A fitted model's guesses for known or invented materials (not calculations):

[ML-r2SCAN] ZrTi2Ni [P321]: mean interband ε2 from 800 to 2500 nm = 52.4
[ML-r2SCAN] BiRhMoO6 [No. 163]: elastic constant (C13) = 108 GPa
[ML-r2SCAN+U] CrSbO4 (001) surface [No. 63]: estimated gap at face = 1.13 eV
[ML-r2SCAN] CaPtZn6 [No. 123]: Debye temperature = 228 K
[ML-r2SCAN] Y7Pt3 [No. 186]: states at the Fermi level = 0.95 per eV per atom
[ML-r2SCAN] TbCo2P2 [No. 139] (remark: 4f moments left out): lead of parallel spins over the best other order = 4 meV per magnetic atom
[ML-r2SCAN+rVV10] tetragonal In(110) on a cubic Ti3AlN(100) substrate: contact potential = 0.10 eV
[ML-r2SCAN+rVV10] SrLaRh [No. 166]: interband ε2 (1.25 eV) = 18.8
[ML-r2SCAN+rVV10 shifted to the HSE06 gap] CsRbP3 [Fmmm]: direct absorption at 589 nm = 12.9 per μm
[ML-r2SCAN+rVV10] GdBe3As3 [No. 20]: estimated least direct gap with spin-orbit coupling = 0.62 eV
[ML-r2SCAN shifted to the HSE06 gap] Ag3Gd(CO3)3 [Ama2]: Abbe number = 39.5
[ML-r2SCAN] AlPdGa [No. 189]: Poisson ratio = 0.352